A fitted model's guesses for known or invented materials (not first-principles results)

CuSi(PO4)2 (C2/m) by ML-HSE06 → predicted VBM–CBM gap 3.69 eV
TlMgSiTe3 (P21/c) by ML-HSE06 → predicted VBM–CBM gap 1.87 eV